Rough figures, taken from calculations and perturbed at random

crystal; symmetry; system; functional; remark; result
Si2N2O; Cmc21; B on Si's site next to P on Si's site; approximate HSE06 hybrid DFT; "some electrons of B_Si–P_Si(-4) may be the host's own; B_Si–P_Si(-4) may not be converged; the host may rearrange around B_Si–P_Si(-4); some electrons of P_Si(-3) may be the host's own"; binding energy (positive if they attract) (B_Si(-1) + P_Si(-3) → B_Si–P_Si(-4)) -1.21 eV
β-Si3N4; P63/m, no. 176; B-Hf pair (B_Si–Hf_Si); approximate HSE06 hybrid DFT; -; binding energy (positive if they attract) (B_Si(-1) + Hf_Si(0) → B_Si–Hf_Si(-1)) 0.35 eV
hexagonal La2O3; P-3m1; F on O's site next to Y on La's site; approximate HSE06 hybrid DFT; a level of F_O(0) may be missing; binding energy (positive if they attract) (between neutral defects) -0.05 eV
alpha-quartz SiO2; -; Al-Mg pair (Al_Si–Mg_Si); approximate HSE06 hybrid DFT; "the host may rearrange around Al_Si–Mg_Si(+2); the host may rearrange around Al_Si–Mg_Si(+1)"; transition level above valence band (+2/+1) 0.36 eV
monoclinic Ga2O3; -; Ca-vacancy pair (Ca_Ga–v_O); approximate HSE06 hybrid DFT; -; transition level above valence band (+3/+2) -0.2 eV
diamond cubic Si; Fd-3m; Pt on Si's site next to Se on Si's site; approximate HSE06 hybrid DFT; -; binding energy (positive if they attract) (Pt_Si(0) + Se_Si(+2) → Pt_Si–Se_Si(+2)) 1.41 eV
ordered Hf0.5Zr0.5O2; Pc, no. 7; La-Ta pair (La_Hf–Ta_Hf), alloy with ordered site occupancy; approximate HSE06 hybrid DFT; some electrons of La_Hf–Ta_Hf(-3) may be the host's own; binding energy (positive if they attract) (La_Hf(-1) + Ta_Hf(-2) → La_Hf–Ta_Hf(-3)) 0 eV
wurtzite GaN; -; Si-vacancy pair (Si_Ga–v_N); approximate HSE06 hybrid DFT; -; binding energy (positive if they attract) (Si_Ga(+1) + v_N(+1) → Si_Ga–v_N(+2)) -1.25 eV
monoclinic HfO2; P21/c, no. 14; N-Cu pair (N_O–Cu_i); approximate HSE06 hybrid DFT; "the host may rearrange around N_O–Cu_i(+6); N_O–Cu_i(+6) may not be converged; N_O–Cu_i(+5) may not be converged"; transition level above valence band (+6/+5) 0.64 eV
diamond-cubic Ge; Fd-3m, no. 227; Ga-S pair (Ga_Ge–S_Ge); approximate HSE06 hybrid DFT; -; binding energy (positive if they attract) (Ga_Ge(-1) + S_Ge(0) → Ga_Ge–S_Ge(-1)) 0.56 eV
rutile SnO2; P42/mnm, no. 136; Ga-Nb pair (Ga_Sn–Nb_Sn); approximate HSE06 hybrid DFT; -; binding energy (positive if they attract) (between neutral defects) 2.65 eV
monoclinic ZrO2; P21/c; Al on Zr's site next to Ca on Zr's site; approximate HSE06 hybrid DFT; "the host may rearrange around Al_Zr–Ca_Zr(+1); a lower state of Al_Zr–Ca_Zr(+1) may be missing; the host may rearrange around Al_Zr–Ca_Zr(0)"; transition level above valence band (+1/0) 0.99 eV